According to ML-DFT-r2SCAN, the interface between Ni₂Ga₃ and GaP(001) has an interfacial energy σ of 1.19 J m⁻².
At the ML-DFT-r2SCAN level, CaYGaFe10Pd3 (space group Imm2) shows an ωp of 3.24 eV.